Calculated results with some random noise added

crystal; symmetry; case; functional; remark; result
θ-Al2O3; -; single O vacancy with substitutional F on the O site as its nearest neighbour; approximate HSE06; -; fixed-charge binding energy (q = +3) -1.12 eV
bixbyite Y2O3; -; germanium on the yttrium site next to hafnium on the yttrium site; approximate HSE06; -; binding energy (positive if they attract) (between neutral defects) 2.81 eV
Si-I; -; Sb on Si's site next to interstitial C; approximate HSE06; -; defect-pair binding energy for Sb_Si(+1) + C_i(+1) → Sb_Si–C_i(+2) -0.63 eV
β-Ga2O3; -; S on the O sublattice and a single Li atom replacing Ga on neighbouring sites; approximate HSE06; Li_Ga–S_O(+4) has rearranged away from the named sites; binding energy at E_F = mid-gap 2.49 eV
AlN; -; diffusing Si interstitials, q = +4, wurtzite; approximate HSE06; r2SCAN's barrier changed by +0.40 eV from the smaller supercell to the larger, so it may not be converged in the cell's size; kinetic barrier to long-range diffusion (within the (0 0 1) plane) 2.82 eV
HfO2; Pca21; Br in interstitial configuration [+1], polar orthorhombic; approximate r2SCAN; -; migration barrier (along [1 0 0]) 1.28 eV
Si2N2O; Cmc21; B at a site normally held by Si with one Al atom in place of a host Si atom as its nearest neighbour; approximate HSE06; -; binding energy for Al_Si(0) + B_Si(+1) → Al_Si–B_Si(+1) 0.23 eV
wurtzite GaN; -; nearest-neighbor pair of a Mn_Ga substitution and As at a N site; approximate HSE06; -; association energy for As_N(0) + Mn_Ga(+2) → As_N–Mn_Ga(+2) 0.82 eV
Hf0.5Zr0.5O2 in hafnia's polar orthorhombic form, with Hf and Zr in alternate (001) planes; -; complex of the O vacancy and Ta at a site normally held by Hf at nearest-neighbour separation; approximate HSE06; -; binding energy (positive if they attract) (Ta_Hf(0) + v_O(0) → Ta_Hf–v_O(0)) 0.47 eV
zinc-blende GaP; -; La(i) [+3]; approximate r2SCAN; -; rate-limiting migration barrier (in all three dimensions) 0.74 eV
monoclinic ZrO2; -; Ga_Zr substitutional defect and substitutional N on the O site side by side; approximate HSE06; -; ε(+4/+3) − E_V 1.28 eV
MgO; Fm-3m; Na_Mg substitutional defect paired with the Li_Mg substitutional defect at nearest-neighbour distance; approximate HSE06; -; binding energy (positive if they attract) (Fermi level at the conduction band's bottom) -0.2 eV
C; Fd-3m; migration of interstitial silicon, diamond-cubic, charge 0, unpaired electrons: 2; approximate r2SCAN; "If the spin changes on the way, to 0 unpaired electrons, the barrier in r2SCAN could be as low as 4.75 eV; If the spin changes on the way, to 0 unpaired electrons, the barrier in HSE06 could be as low as 4.83 eV, or lower if opposite spins part"; long-range migration barrier (in all three dimensions) 6.11 eV
α-quartz SiO2; -; nearest-neighbour pair of the O interstitial and one Zr atom in place of a host Si atom; approximate HSE06; -; neutral complex dissociation energy 0.56 eV
4H-SiC; -; 1NN complex of the P_Si substitutional defect with C on the Si sublattice; approximate HSE06; -; fixed-charge binding energy (q = -1) 0.47 eV
La2O3; -; interstitially diffusing Zn in the 0 charge state, hexagonal; approximate r2SCAN; -; migration barrier (within the (0 0 1) plane) 1.03 eV
bixbyite In2O3; Ia-3; C on O's site next to interstitial H; approximate HSE06; "the host may rearrange around C_O–H_i(+5); C_O–H_i(+5) may not be converged; C_O(+6) may not be converged"; binding energy for E_F pinned at mid-gap -1.06 eV
beta-Si3N4; P63/m; P substituting for Si beside B in place of one Si atom; approximate HSE06; "some electrons of B_Si–P_Si(-4) may be the host's own; B_Si–P_Si(-4) may not be converged"; charge transition level (-2/-4) below the conduction band minimum 0.13 eV
YF3; -; interstitially diffusing Na, q = +1, orthorhombic; approximate HSE06; -; migration barrier (along [0 1 0]) 0.84 eV
CaF2; Fm-3m; vacant Ca site paired with the Ca monovacancy at nearest-neighbour distance; approximate HSE06; v_Ca–v_Ca(-3) may not be converged; charge-conserving binding energy for v_Ca(-2) + v_Ca(-1) → v_Ca–v_Ca(-3) -0.51 eV